Estimates for ideal, clean interfaces

Task: estimate the surrogate r2SCAN+rVV10 result for AgCuS(001) with a BaCu4S3(010) overlayer.
Answer: ideal work of separation (W_sep) 0.54 J m-2

Q: What does surrogate r2SCAN+rVV10 give for Sr2Nb2O7(010) with a NaInS2(10-14) overlayer?
A: The ideal work of separation (W_sep) is 0.67 J m-2.

Task: estimate the surrogate r2SCAN+rVV10 result for CdGeAs2(100) with an Ag(100) overlayer (remark: this method failed a lab check: work of separation).
Answer: ideal work of separation (W_sep) 1.21 J m-2

Q: What does surrogate r2SCAN+rVV10 give for Pm-3m TiRe(110) on Pm-3m AuZn(110)?
A: The ideal work of separation (W_sep) is 4.3 J m-2.

Task: estimate the surrogate r2SCAN+rVV10 result for Cmcm CaAg(111) on Fm-3m TiN(100).
Answer: ideal work of separation (W_sep) 1.11 J m-2

Q: What does surrogate r2SCAN+rVV10 give for RbTmO2(0001) with a V2GaC(0001) overlayer (remark: this method failed a lab check: work of separation)?
A: The ideal work of separation (W_sep) is 0.44 J m-2.

Q: What does surrogate r2SCAN+rVV10 give for Ti5Se4(100) with a CuTe(001) overlayer?
A: The ideal work of separation (W_sep) is 0.32 J m-2.

Q: What does surrogate r2SCAN+rVV10 give for Ca2Nb2O7(110) with a ZnGeP2(110) overlayer?
A: The ideal work of separation (W_sep) is 0.75 J m-2.